- La2MnZn7 (P-4m2): ML-DFT (r2SCAN) absorption cross section per unit volume of a small sphere in water from 400 to 700 nm 20.3 μm²/μm³
- Fe4CoV3 (P4/mmm): ML-DFT (r2SCAN) absorption cross section per unit volume of a small sphere in water from 400 to 700 nm 9.6 μm²/μm³
- ZrNb12InPt17Rh3 (I4/mmm): ML-DFT (r2SCAN) absorption cross section per unit volume of a small sphere in water from 400 to 700 nm 10.9 μm²/μm³
- ZrMn$_{2}$Zn (P4/mmm): ML-DFT (r2SCAN) absorption cross section per unit volume of a small sphere in water from 400 to 700 nm 16.5 μm²/μm³
- LaTaMn$_{4}$ZnGa$_{10}$Ir$_{2}$ (Cmcm): ML-DFT (r2SCAN) absorption cross section per unit volume of a small sphere in water from 400 to 700 nm 13.2 μm²/μm³
- BaCu$_{5}$In (P-3m1): ML-DFT (r2SCAN) absorption cross section per unit volume of a small sphere in water from 400 to 700 nm 25.2 μm²/μm³
- Y2MgNi2 (P4/mbm): ML-DFT (r2SCAN) absorption cross section per unit volume of a small sphere in water from 400 to 700 nm 18.3 μm²/μm³
- YZrZnGa12Bi16 (Cc): ML-DFT (r2SCAN) absorption cross section per unit volume of a small sphere in water from 400 to 700 nm 9.6 μm²/μm³
- In$_{4}$RuAg$_{2}$ (R-3m): ML-DFT (r2SCAN) absorption cross section per unit volume of a small sphere in water from 400 to 700 nm 14.5 μm²/μm³
- Ta2Pt9Sb (P4/mmm): ML-DFT (r2SCAN) absorption cross section per unit volume of a small sphere in water from 400 to 700 nm 7.64 μm²/μm³
- HoPt$_{3}$ (P6$_{3}$/mmc): ML-DFT (r2SCAN) absorption cross section per unit volume of a small sphere in water from 400 to 700 nm 11.0 μm²/μm³
- NbAlZn2 (P4/mmm): ML-DFT (r2SCAN) absorption cross section per unit volume of a small sphere in water from 400 to 700 nm 11.4 μm²/μm³
- Co$_{5}$Ge$_{2}$Sb$_{2}$Rh$_{3}$O$_{22}$ (Cmce): ML-r2SCAN+U absorption cross section per unit volume of a small sphere in water from 400 to 700 nm 6.35 μm²/μm³
- In$_{2}$Ag$_{3}$Hg$_{2}$Bi$_{2}$Pb$_{3}$ (P-62m): ML-DFT (r2SCAN) absorption cross section per unit volume of a small sphere in water from 400 to 700 nm 10.0 μm²/μm³
- Ge3RhBi (Pm-3m): ML-DFT (r2SCAN) absorption cross section per unit volume of a small sphere in water from 400 to 700 nm 9.8 μm²/μm³
- LaPdTe (I4/mcm): ML-DFT (r2SCAN) absorption cross section per unit volume of a small sphere in water from 400 to 700 nm 10.5 μm²/μm³